largely disordered LuPt on amorphous HfO2
functional: ML-r2SCAN
remark: a learned potential made the glass
unrelaxed work of separation: 3.8 J/m²